amorphous SiO2/HfO2 with an oxide layer of 75% Ag and 25% Ga; ML-DFT-r2SCAN (remark: a learned potential made the glass; this method failed a lab check; the HfO2 is largely crystalline); threshold voltage shift: -0.795 V
amorphous SiO2/HfO2 with an oxide layer of 75% Ba and 25% Ga; ML-DFT-r2SCAN (remark: a learned potential made the glass; this method failed a lab check; the HfO2 is largely crystalline); threshold voltage shift: -1.064 V
amorphous SiO$_2$/HfO$_2$ interface modified by an oxide layer of 50 at.% Bi and 50 at.% V on a cation basis; ML-DFT-r2SCAN (remark: a learned potential made the glass; this method failed a lab check; the HfO2 is largely crystalline); threshold voltage shift: -0.458 V
amorphous SiO$_2$/HfO$_2$ interface modified by an oxide layer of 50 at.% Dy and 50 at.% Ta on a cation basis; ML-DFT-r2SCAN (remark: a learned potential made the glass; this method failed a lab check; the HfO2 is largely crystalline); threshold voltage shift: -0.175 V
a-SiO$_2$/(Ba,Sc)O$_x$/a-HfO$_2$ (interlayer with Ba:Sc = 50:50 and 10.9×10¹⁴ cations cm⁻²); ML-DFT-r2SCAN (remark: a learned potential made the glass; this method failed a lab check; the HfO2 is largely crystalline); threshold voltage shift: -0.869 V
a-SiO$_2$/a-HfO$_2$ interface with NbO_x interlayer (Nb dose 10.9×10¹⁴ cm⁻²); ML-DFT-r2SCAN (remark: a learned potential made the glass; this method failed a lab check; the HfO2 is largely crystalline); threshold voltage shift: -0.238 V
amorphous SiO$_2$/HfO$_2$ interface modified by an oxide layer of 50 at.% Sc and 50 at.% Sn on a cation basis; ML-DFT-r2SCAN (remark: a learned potential made the glass; this method failed a lab check; the HfO2 is largely crystalline); threshold voltage shift: -0.100 V
a-SiO$_2$/(Mg,Ta)O$_x$/a-HfO$_2$ (interlayer with Mg:Ta = 50:50 and 10.9×10¹⁴ cations cm⁻²); ML-DFT-r2SCAN (remark: a learned potential made the glass; this method failed a lab check; the HfO2 is largely crystalline); threshold voltage shift: -0.162 V
amorphous SiO$_2$/HfO$_2$ interface modified by an oxide layer of 75 at.% Eu and 25 at.% Te on a cation basis; ML-DFT-r2SCAN (remark: a learned potential made the glass; this method failed a lab check; the HfO2 is largely crystalline); threshold voltage shift: -0.476 V
amorphous SiO$_2$/HfO$_2$ interface modified by an oxide layer of 75 at.% Y and 25 at.% P on a cation basis; ML-DFT-r2SCAN (remark: a learned potential made the glass; this method failed a lab check; the HfO2 is largely crystalline); threshold voltage shift: -0.345 V
amorphous SiO2/HfO2 with an oxide layer of 75% V and 25% Ca; ML-DFT-r2SCAN (remark: a learned potential made the glass; this method failed a lab check; the HfO2 is largely crystalline); threshold voltage shift: -0.361 V
amorphous SiO$_2$/HfO$_2$ interface modified by an oxide layer of 75 at.% Yb and 25 at.% U on a cation basis; ML-DFT-r2SCAN (remark: a learned potential made the glass; this method failed a lab check; the HfO2 is largely crystalline); threshold voltage shift: -0.146 V
amorphous SiO$_2$/HfO$_2$ interface modified by an oxide layer of 75 at.% Ti and 25 at.% Zr on a cation basis; ML-DFT-r2SCAN (remark: a learned potential made the glass; this method failed a lab check; the HfO2 is largely crystalline); threshold voltage shift: -0.066 V
amorphous SiO2/HfO2 with an oxide layer of 75% Nb and 25% Tl; ML-DFT-r2SCAN (remark: a learned potential made the glass; this method failed a lab check; the HfO2 is largely crystalline); threshold voltage shift: -0.426 V
amorphous SiO$_2$/HfO$_2$ interface modified by an oxide layer of 50 at.% Li and 50 at.% Tm on a cation basis; ML-DFT-r2SCAN (remark: a learned potential made the glass; this method failed a lab check; the HfO2 is largely crystalline); threshold voltage shift: -0.640 V
amorphous SiO$_2$/HfO$_2$ gate stack with TeO_x dipole layer; ML-DFT-r2SCAN (remark: a learned potential made the glass; this method failed a lab check; the HfO2 is largely crystalline); threshold voltage shift: -0.913 V